Estimates for ideal, clean interfaces

surrogate r2SCAN+rVV10 run on C2/m Hf2Te(001) on P6/mmm YSi2(11-20) finished: ideal work of separation = 1.22 J m⁻²
surrogate r2SCAN+rVV10 run on SrBiO3 (010) (P21/c) grown on ScNiSb (110) (F-43m) finished: ideal work of separation = 2.99 J m⁻²
surrogate r2SCAN+rVV10 run on CoSi2 (110) (Fm-3m) grown on Ag2BaGeS4 (110) (I-42m) (remark: this method failed a lab check: work of separation) finished: ideal work of separation = 1.38 J m⁻²
surrogate r2SCAN+rVV10 run on Pmmn TaNi3(001) on Pm-3m YPd3(100) finished: ideal work of separation = 3.59 J m⁻²
surrogate r2SCAN+rVV10 run on RbTmO2 (10-14) (R-3m) grown on HfSe2 (0001) (P-3m1) finished: ideal work of separation = 0.42 J m⁻²
surrogate r2SCAN+rVV10 run on P63/mmc Cd(0001) on P4/nmm LaOF(101) (remark: this method failed a lab check: work of separation) finished: ideal work of separation = 0.47 J m⁻²
surrogate r2SCAN+rVV10 run on TaNi3 (010) (Pmmn) grown on GaN (110) (F-43m) (remark: this method failed a lab check: work of separation) finished: ideal work of separation = 3.51 J m⁻²
surrogate r2SCAN+rVV10 run on V2AlC (0001) (P63/mmc) grown on K2Se (111) (Fm-3m) (remark: this method failed a lab check: work of separation) finished: ideal work of separation = 0.42 J m⁻²